According to ML-r2SCAN meta-GGA, SrTe2O5 (P21/c) has an elastic constant (C12) of 18 GPa.
At the ML-r2SCAN meta-GGA level, Cr6 Mo1 V5 (Cmmm) shows an elastic constant (C12) of 75 GPa.
At the ML-r2SCAN meta-GGA level, Rh2AsP (P1) shows an elastic constant (C12) of 129 GPa.
According to ML-r2SCAN meta-GGA, Sc3ZrGe2C2 (P3m1) has an elastic constant (C12) of 67 GPa.
At the ML-r2SCAN+U level, MnP3O9 (Cc) shows an elastic constant (C12) of 29 GPa.
According to ML-r2SCAN meta-GGA, In1 Mg14 Zr1 (P4/mmm) has an elastic constant (C12) of 29 GPa.
According to ML-r2SCAN meta-GGA, Ba2 H1 O6 Re1 (Cm) has an elastic constant (C12) of 38 GPa.
According to ML-r2SCAN+rVV10, C1 O4 Ti1 (Pbca) has an elastic constant (C12) of 49 GPa.
At the ML-r2SCAN meta-GGA level, In1 Pd2 Ta2 (C2/m) shows an elastic constant (C12) of 158 GPa.
At the ML-r2SCAN meta-GGA level, B1 F3 Mo2 O3 (R32) shows an elastic constant (C12) of 55 GPa.
At the ML-r2SCAN meta-GGA level, Ir1 S6 Ta3 (P6_322) shows an elastic constant (C12) of 70 GPa.
At the ML-r2SCAN meta-GGA level, Cu3 Ga3 In3 Ir2 Ru5 (P4/mmm) shows an elastic constant (C12) of 140 GPa.
At the ML-r2SCAN meta-GGA level, Co1 Fe1 Mn1 Ti1 (F-43m) shows an elastic constant (C12) of 113 GPa.
At the ML-r2SCAN meta-GGA level, Al2 As2 Ir4 K1 Na1 (R3m) shows an elastic constant (C12) of 76 GPa.
At the ML-r2SCAN meta-GGA level, Ag1 Au1 O6 Te1 (C2/c) shows an elastic constant (C12) of 98 GPa.
According to ML-r2SCAN meta-GGA, Al9 Mn9 Nb7 Pd14 (P4/mmm) has an elastic constant (C12) of 103 GPa.
At the ML-r2SCAN meta-GGA level, Hf2InFe3Sb2 (Ibam) shows an elastic constant (C12) of 70 GPa.
According to ML-r2SCAN meta-GGA, MgIr2Au (P4/mmm) has an elastic constant (C12) of 141 GPa.
According to ML-r2SCAN meta-GGA, Ba1 La1 Pd4 Zn20 (Pnma) has an elastic constant (C12) of 65 GPa.
At the ML-r2SCAN meta-GGA level, Ca1 Ge2 Ti6 (P-62m) shows an elastic constant (C12) of 66 GPa.
According to ML-r2SCAN meta-GGA, B1 Ga1 Ge1 O4 (P-1) has an elastic constant (C12) of 52 GPa.
At the ML-r2SCAN meta-GGA level, Dy5Co5Sn6Pb4 (Pm-3) shows an elastic constant (C12) of 43 GPa.
At the ML-r2SCAN meta-GGA level, N2 Se1 Zr2 (P-3m1) shows an elastic constant (C12) of 123 GPa.
At the ML-r2SCAN meta-GGA level, Ga5 Ni1 (I4/mcm) shows an elastic constant (C12) of 59 GPa.
According to ML-r2SCAN meta-GGA, Co3 Rb2 Se4 (Fddd) has an elastic constant (C12) of 18 GPa.
According to ML-r2SCAN meta-GGA, LaMgSnGa2 (Imm2) has an elastic constant (C12) of 44 GPa.
According to ML-r2SCAN meta-GGA, ZrGaZn (P63/mmc) has an elastic constant (C12) of 72 GPa.
According to ML-r2SCAN meta-GGA, ZrTiAlGa (I4/mmm) has an elastic constant (C12) of 112 GPa.
At the ML-r2SCAN meta-GGA level, La2 N1 Sn1 Sr1 (P4/mmm) shows an elastic constant (C12) of 34 GPa.
At the ML-r2SCAN meta-GGA level, C2 Nb4 S1 Si1 (P-6m2) shows an elastic constant (C12) of 122 GPa.
According to ML-r2SCAN+rVV10, Ag1 Ge1 Te3 (R3m) has an elastic constant (C12) of 38 GPa.
According to ML-r2SCAN+rVV10, La3Rh4Bi4 (I-43m) has an elastic constant (C12) of 73 GPa.